## amorphous S85Ta15 oxide
ML-r2SCAN+rVV10 results
remark: a learned potential made the glass
material density: 3.5 g/cc

## amorphous Si45B37Ge18 oxide
ML-r2SCAN+rVV10 results
remark: a learned potential made the glass
material density: 2.4 g/cc

## a-CoZrMoB (atomic ratio Co:Zr:Mo:B = 62:16:6:16)
ML-r²SCAN results
remark: a learned potential made the glass
material density: 8.1 g/cc

## a-GaWSe (atomic ratio Ga:W:Se = 29:27:44)
ML-r2SCAN+rVV10 results
remark: a learned potential made the glass
material density: 7.8 g/cc